Estimates for ideal, clean interfaces

[surrogate r²SCAN+rVV10] BaSb2O6(11-20) grown on CsBr(100): work of interfacial separation = 0.59 J m-2
[surrogate r²SCAN+rVV10] Ti3AlC(100) grown on Ba2PdF6(100) (remark: this method failed a lab check: work of separation): work of interfacial separation = 1.94 J m-2
[surrogate r²SCAN+rVV10] Cd(0001) deposited on TaN(10−10) (tungsten carbide structure) (remark: this method has passed no lab check, and failed one on pairs that react): work of separation (WoS) = 0.95 J m-2
[surrogate r²SCAN+rVV10] AlB2-type YSi2(10-10) grown on Bi2SiO5(100) (remark: this method failed a lab check: work of separation): work of interfacial separation = 1.86 J m-2
[surrogate r²SCAN+rVV10] Co2FeAl(110) grown on PrScO3(100) (remark: this method failed a lab check: work of separation): work of interfacial separation = 1.76 J m-2
[surrogate r²SCAN+rVV10] WC(11-20) grown on PdTe2(0001): work of interfacial separation = 1.82 J m-2
[surrogate r²SCAN+rVV10] Ni3S2(10-11) grown on Rb2PtS2(001) (remark: this method failed a lab check: work of separation): work of interfacial separation = 0.48 J m-2
[surrogate r²SCAN+rVV10] Ru(10-11) grown on NbC(100): work of interfacial separation = 3.78 J m-2
[surrogate r²SCAN+rVV10] ZnO(10-10) grown on Ag3AsS4(110): work of interfacial separation = 0.68 J m-2
[surrogate r²SCAN+rVV10] NaTmS2(0001) grown on YOF(0001): work of interfacial separation = 0.4 J m-2
[surrogate r²SCAN+rVV10] LaPt2(100) grown on Zr5Ge3(10-10): work of interfacial separation = 3.17 J m-2
[surrogate r²SCAN+rVV10] Fm-3m CaSe(100) on F-43m BeTe(110): work of interfacial separation = 0.23 J m-2
[surrogate r²SCAN+rVV10] orthorhombic BaTiO3(100) grown on MoSe2(0001): work of interfacial separation = 0.48 J m-2
[surrogate r²SCAN+rVV10] FeSi2(110) grown on LaCuO2(01-12): work of interfacial separation = 2.09 J m-2
[surrogate r²SCAN+rVV10] Co2FeAl(110) grown on Mo3Ge(110): work of interfacial separation = 4.68 J m-2
[surrogate r²SCAN+rVV10] Be(0001) on NiGe(210) (MnP structure) (remark: this method has passed no lab check, and failed one on pairs that react): work of separation (WoS) = 2.66 J m-2
[surrogate r²SCAN+rVV10] In(101) deposited on YAlO3(010) (orthorhombic perovskite structure) (remark: this method failed a lab check: a work of adhesion's change between two substrates): work of separation (WoS) = 1.37 J m-2
[surrogate r²SCAN+rVV10] bcc W(110) grown on NaLuS2(10-14) (remark: this method failed a lab check: work of separation): work of interfacial separation = 1.29 J m-2
[surrogate r²SCAN+rVV10] CdTe(100) grown on NiO(100): work of interfacial separation = 0.64 J m-2
[surrogate r²SCAN+rVV10] TiSi2(010) [Fddd] grown on CuBS2(103) (remark: this method failed a lab check: work of separation): work of interfacial separation = 1.59 J m-2
[surrogate r²SCAN+rVV10] P-3m1 SiTe2(10-10) on Fm-3m PmPo(100): work of interfacial separation = 1.07 J m-2
[surrogate r²SCAN+rVV10] P4/mmm CoPt(001) on P-31c Ti3O(10-10): work of interfacial separation = 4.63 J m-2
[surrogate r²SCAN+rVV10] AlB2(0001) grown on RuAs2(010) (remark: this method failed a lab check: work of separation): work of interfacial separation = 2.49 J m-2
[surrogate r²SCAN+rVV10] NbB2(0001) grown on Co2FeGa(111): work of interfacial separation = 5.3 J m-2